Estimated by a model fitted to DFT

Calculations on cubic GaN(100) deposited on rhombohedral LaAlO3(11-20) with ML-predicted r²SCAN+rVV10 yield a work of separation of 2.9 J/m².
With ML-predicted r²SCAN+rVV10, we obtain for L12 HfIr3(100) deposited on cubic PtSn2(111) a work of separation of 3 J/m².
With ML-predicted r²SCAN+rVV10, we obtain for CsCl-type ThTe(110) deposited on hexagonal MoTe2(0001) (remark: this method failed a lab check: work of separation) a work of separation of 0.8 J/m².
With ML-predicted r²SCAN+rVV10, we obtain for hexagonal Be(0001) deposited on rhombohedral Ca2AsI(10-14) (remark: this method failed a lab check: work of separation) a work of separation of 0.9 J/m².
With ML-predicted r²SCAN+rVV10, we obtain for Pt3Sn(111) on C-ended Ti3AlC(001) (antiperovskite structure) (remark: this method has passed no lab check, and failed one on pairs that react) a work of separation of 3.5 J/m².
With ML-predicted r²SCAN+rVV10, we obtain for tetragonal Y2BiO2(103) deposited on orthorhombic RbO(011) (remark: this method failed a lab check: work of separation) a work of separation of 0.3 J/m².
Calculations on I4/mmm K2MgH4(001) on I-42d CuInSe2(101) with ML-predicted r²SCAN+rVV10 yield a work of separation of 0.4 J/m².
Calculations on orthorhombic NbB(111) deposited on cubic BAs(110) with ML-predicted r²SCAN+rVV10 (remark: this method failed a lab check: work of separation) yield a work of separation of 2.7 J/m².